## amorphous Zr54Mo46
ML-r2SCAN meta-GGA results
remark: a learned potential made the glass; the modulus is about 15% above a fully relaxed glass's
Young's modulus: 85 GPa

## yttrium disilicide (YSi₂) [P6₃/mmc]
ML-HSE06+D3 results
predicted bandgap: 0.00 eV

## amorphous Cu0.9Ti0.1O1.1 on monolayer MoS2
ML-r2SCAN with hybrid band edges results
remark: a learned potential made the glass; this method failed a lab check
conduction band discontinuity (Cu₀.₉Ti₀.₁O₁.₁ relative to MoS₂): 1.04 eV

## Sb₂AsS₂ (201̄)/Na₃AgO₂ (110) heterointerface, coincidence cell 2
ML-r2SCAN+rVV10 with HSE06 band edges results
valence band offset of Sb₂AsS₂ with respect to Na₃AgO₂: 0.58 eV

## BiTeO₄F [C2/m]
ML-HSE06 hybrid DFT results
ε∞: 3.46

## NiK₄SO₂ [R3]
ML-r2SCAN meta-GGA results
formation enthalpy: -1.22 eV atom⁻¹

## ScB2 [P6/mmm]
ML-r2SCAN meta-GGA results
orientation-averaged linear expansion coefficient α(300 K): 6.1 ppm/K

## Ca2Si3O8 [P21/m]
ML-r2SCAN meta-GGA results
remark: without LO-TO splitting
highest Γ-point phonon frequency: 1119 cm⁻¹

## MoY₄C₅ [I4]
ML-r2SCAN meta-GGA results
predicted bandgap: 0.00 eV

## Cr₂SrLi₂Se₅ [P1̄]
ML-r2SCAN meta-GGA results
formation enthalpy: -1.30 eV atom⁻¹

## Ga₂AsP covered by Si₀.₆P₀.₄O₂.₂
ML-r2SCAN with hybrid band edges results
remark: a learned potential made the glass; this method failed a lab check
conduction band discontinuity (Si₀.₆P₀.₄O₂.₂ relative to Ga₂AsP): 3.54 eV

## GeTa₂O₆ [Cc], Ge/Ta site exchange, charge: 0
ML-r2SCAN meta-GGA results
antisite pair formation energy (nearby sites): 3.62 eV